Calculated results with some random noise added

{"compound": "zinc-blende gallium antimonide", "space_group": "F-43m", "system": "vacancy–Te defect pair (V(Sb)–Te(Sb))", "method": "approximate HSE", "remark": "the host may rearrange around Te_Sb–v_Sb(+2); Te_Sb–v_Sb can rearrange into a lower defect; v_Sb can rearrange into a lower defect", "binding energy of the complex for (Te(Sb)-V(Sb))^{••} formed from Te(Sb)^{•} + V(Sb)^{•} (isolated defects minus complex) [eV]": -0.13}
{"compound": "HfO2", "space_group": "Pca21", "system": "S migration by the vacancy mechanism, polar orthorhombic, on O's site, paired with a vacancy of O, charge 0", "method": "approximate r²SCAN", "remark": "At the highest saddle the closed shell isn't the lowest electronic state", "migration energy along [1 0 0] [eV]": 2.42}
{"compound": "w-aluminum nitride", "system": "Li–Ca defect pair (Li(Al)–Ca(Al))", "method": "approximate HSE", "binding energy of the complex for neutral pair from neutral constituents (isolated defects minus complex) [eV]": 1.32}
{"compound": "4H-silicon carbide", "system": "F–Be defect pair (F(C)–Be(Si))", "method": "approximate HSE", "binding energy of the complex for neutral pair from neutral constituents (isolated defects minus complex) [eV]": 6.89}
{"compound": "alpha-Al2O3", "space_group": "R-3c", "system": "Hf on Al's site next to Si on Al's site", "method": "approximate HSE", "(2-/0) transition level above the valence band [eV]": 6.79}
{"compound": "In2O3", "space_group": "Ia-3", "system": "N migration by the interstitial mechanism, bixbyite, charge +3", "method": "approximate r²SCAN", "migration energy (E_m) for three-dimensional transport [eV]": 0.73}
{"compound": "HZO", "space_group": "Pc", "system": "La–Al defect pair (La(Hf)–Al(Hf)), an ordered alloy", "method": "approximate HSE", "binding energy of the complex for E_F = E_v + E_g/2 (isolated defects minus complex) [eV]": 0.35}
{"compound": "alpha-quartz SiO2", "space_group": "P3221", "system": "Hf on Si's site next to interstitial K", "method": "approximate HSE", "remark": "the host may rearrange around Hf_Si–K_i(0)", "binding energy of the complex for neutral pair from neutral constituents (isolated defects minus complex) [eV]": 0.98}
{"compound": "zirconium dioxide", "space_group": "P2_1/c", "system": "Zr-vacancy-assisted migration of Zr-site Ta, monoclinic, 3- charge state", "method": "approximate r²SCAN", "migration energy along [0 0 1] [eV]": 3.09}
{"compound": "cadmium telluride", "space_group": "F-43m", "system": "Te-vacancy-assisted migration of Te-site P, zinc-blende, 1+ charge state", "method": "approximate HSE", "migration energy (E_m) for three-dimensional transport [eV]": 1.84}
{"compound": "wurtzite gallium nitride", "space_group": "P6_3mc", "system": "Ga–C defect pair (Ga(i)–C(N))", "method": "approximate HSE", "binding energy of the complex for (C(N)-Ga(i))^{×} formed from C(N)′ + Ga(i)^{•} (isolated defects minus complex) [eV]": 1.49}
{"compound": "wurtzite beryllium oxide", "system": "oxygen divacancy (V(O)–V(O))", "method": "approximate HSE", "binding energy of the complex for (V(O)-V(O))^{••} formed from V(O)^{•} + V(O)^{•} (isolated defects minus complex) [eV]": 0.12}
{"compound": "cubic boron arsenide", "space_group": "F-43m", "system": "interstitial H atom (H(i))", "method": "approximate HSE", "(-/0) acceptor level above the valence band [eV]": 1.03}
{"compound": "monoclinic gallium(III) oxide", "system": "S–C defect pair (S(O)–C(O))", "method": "approximate HSE", "binding energy of the complex for neutral pair from neutral constituents (isolated defects minus complex) [eV]": 1.3}
{"compound": "tetragonal SrTiO3", "space_group": "I4/mcm", "system": "Al on Ti's site next to Na on Sr's site", "method": "approximate HSE", "remark": "sensitive to the host's soft mode; the perfect host can distort, which the reference lacks; the host may rearrange around Al_Ti–Na_Sr(0)", "binding energy of the complex for neutral pair from neutral constituents (isolated defects minus complex) [eV]": 0.97}
{"compound": "titanium dioxide", "space_group": "I4_1/amd", "system": "Cl hopping between interstitial positions, anatase, 1- charge state", "method": "approximate r²SCAN", "migration barrier within the (0 0 1) plane [eV]": 0.54}